Approximate values from a learned model for known or invented materials:

Q: What does ML-r²SCAN+rVV10 give for K2Rb6MgCdI12 (R-3c, #167)?
A: The electron effective mass is 0.54 m₀.

Q: What does ML-HSE06 give for Sr8Mg5Te4C2N4 (I4mm, #107)?
A: The optical dielectric constant is 5.88.

Q: What does ML-r²SCAN with HSE06 band edges give for O on N's site in SrBe2N2 (I4/mcm) (in the growth that favours it most) (remark: further charges may be stable)?
A: The defect formation energy at mid-gap is -0.45 eV.

Task: estimate the ML-r²SCAN result for the (100) surface of Y2RhAuAl4 (Amm2).
Answer: specific surface energy 1.61 J/m2

Q: What does ML-r²SCAN+rVV10 give for the (112) face of Sc3CrC4 (Immm, #71)?
A: The E_vac − EF is 3.54 eV.

Task: estimate the ML-r²SCAN result for CePtSb (P-62m) (remark: without LO-TO splitting).
Answer: ω_max(Γ) 168 cm-1

Q: What does ML-r²SCAN+rVV10 with HSE06 band edges give for Sb(0001) on LaGaO3(100) (orthorhombic perovskite structure)?
A: The n-type Schottky barrier is 2.23 eV.

Q: What does ML-r²SCAN+rVV10 give for Ba9As2Se6 (P4_2/mnm, #136)?
A: The average lattice thermal conductivity κL at 300 K without isotope scattering (Boltzmann transport equation, r2SCAN) is 1.53 W/(m K).

Q: What does ML-r²SCAN give for the Bi impurity in W at T = 750 K?
A: The intergranular segregation free energy is -2.32 eV.

Q: What does ML-r²SCAN give for TiGa3C3 (P63/mmc)?
A: The formation enthalpy is -0.06 eV per atom.

Task: estimate the ML-RPBE result for the (010) face of RbLi4CuSe3 (P1, #1).
Answer: *OOH adsorption energy ΔE from RPBE 3.26 eV

Q: What does ML-r²SCAN give for the (010) face of Zn3Be2S5 (Cm, #8)?
A: The specific surface energy is 0.55 J/m2.

Task: estimate the ML-HSE06 result for Sc3RhGaAl2Sn2 (Amm2, #38).
Answer: estimated energy gap 0.00 eV

Q: What does ML-HSE06 with spin–orbit coupling give for the interface of Ge0.25Si0.75 with In0.0625Al0.125Ga0.8125As on GaAs(110) (remark: this method failed a lab check)?
A: The VBM of Si0.75Ge0.25 relative to In0.0625Al0.125Ga0.8125As is 0.13 eV.

Task: estimate the ML-r²SCAN result for Ta2V3Cu (R-3m, #166).
Answer: B0 205 GPa

Task: estimate the ML-r²SCAN result for an isolated Mo impurity in zirconium (P6_3/mmc, #194).
Answer: heat of solution ΔH_sol from the pure element 1.24 eV